Surrogate-model predictions

[ML-HSE06] bixbyite In2O3, aluminum–calcium defect pair (AlIn–CaIn): binding energy (positive if they attract) (Al_In(+1) + Ca_In(0) → Al_In–Ca_In(+1)) = 0.53 eV
[ML-estimated HSE06] 4H-SiC (space group P63mc), carbon–cadmium defect pair (CSi–CdSi): binding energy (positive if they attract) (between neutral defects) = 0.58 eV
[ML-estimated HSE06] m-HfO2, manganese–nitrogen defect pair (Mn_Hf–N_i): binding energy (positive if they attract) (Mn_Hf(0) + N_i(+2) → Mn_Hf–N_i(+2)) = 1.12 eV
[estimated r2SCAN] zinc-blende BAs (space group F-43m), interstitial zirconium (Zr_i) diffusion, charge state +4: migration barrier = 2.54 eV
[estimated r2SCAN] C (space group Fd-3m), Ga migration by the interstitial mechanism, diamond-cubic, charge +3: migration barrier = 2.36 eV
[ML-predicted HSE06] 2H-WS2 (space group P63/mmc), Te on S's site next to interstitial H (remark: shallow levels aren't counted): transition level above valence band (+1/-1) = 1.1 eV
[estimated HSE06] monoclinic ZrO2, aluminum–tungsten defect pair (AlZr–WZr): binding energy (positive if they attract) (Fermi level at mid-gap) = 0.74 eV
[ML-estimated r2SCAN] zinc-blende BN (space group F-43m), migration of the Ge_B–v_B pair, charge state -2: migration barrier = 3.67 eV
[ML-estimated r2SCAN] wurtzite BeO (space group P63mc), interstitial rhenium (Re_i) diffusion, charge state +2: migration barrier = 2.18 eV
[estimated HSE06] hexagonal La2O3, carbon–fluorine defect pair (CO–FO): binding energy (positive if they attract) (C_O(-2) + F_O(+1) → C_O–F_O(-1)) = 0.46 eV
[estimated HSE06] ordered Hf0.5Zr0.5O2 (space group Pc), aluminum–calcium defect pair (AlZr–CaHf), atomically ordered alloy: binding energy (positive if they attract) (Al_Zr(0) + Ca_Hf(0) → Al_Zr–Ca_Hf(0)) = 1.17 eV
[ML-estimated HSE06] diamond cubic Si (space group Fd-3m), interstitial Na next to interstitial Ni: binding energy (positive if they attract) (Fermi level at the valence band's top) = 0.06 eV
[surrogate HSE06] wurtzite GaN (space group P63mc), migration of the W_Ga–v_Ga pair, charge state 0: migration barrier = 2.96 eV
[ML-HSE06] zinc-blende CdTe, carbon–iodine defect pair (CCd–ITe): binding energy (positive if they attract) (C_Cd(0) + I_Te(+1) → C_Cd–I_Te(+1)) = 0.62 eV
[surrogate r2SCAN] ZnTe (space group F-43m), Co migration by the interstitial mechanism, zinc-blende, charge +1: migration barrier = 0.49 eV
[ML-HSE06] zinc-blende ZnS, copper–iron defect pair (Cu_i–Fe_i) (remark: shallow levels aren't counted): transition level above valence band (+2/+1) = 1.67 eV
[ML-r2SCAN] zinc-blende AlAs (space group F-43m), migration of the W_Al–v_Al pair, charge state 0: migration barrier = 2.15 eV
[ML-estimated r2SCAN] fcc Pt (space group Fm-3m), migration of the As_Pt–v_Pt pair: migration barrier = 0.78 eV
[surrogate HSE06] anatase TiO2 (space group I41/amd), arsenic–scandium defect pair (AsO–ScTi): binding energy (positive if they attract) (Fermi level at mid-gap) = 0.78 eV
[ML-estimated HSE06] beta-Ga2O3 (space group C2/m), phosphorus–phosphorus defect pair (PGa–PO): binding energy (positive if they attract) (P_Ga(+2) + P_O(+1) → P_Ga–P_O(+3)) = -0.04 eV
[ML-estimated HSE06] InGaZnO4 (space group P2/m), Ag on Ga's site next to Ga on Zn's site, an ordered alloy (remark: shallow levels aren't counted): transition level above valence band (+1/0) = 0.54 eV
[ML-predicted HSE06] corundum (Al2O3), chromium–iron defect pair (Cr_i–Fe_i) (remark: shallow levels aren't counted): transition level above valence band (+3/+2) = 2.87 eV
[ML-predicted HSE06] Ge-I, gallium–sodium defect pair (Ga_Ge–Na_i): binding energy (positive if they attract) (between neutral defects) = 1.15 eV
[estimated HSE06] quartz-type GeO2, lithium–magnesium defect pair (LiGe–MgGe): binding energy (positive if they attract) (Li_Ge(-1) + Mg_Ge(-2) → Li_Ge–Mg_Ge(-3)) = 0.14 eV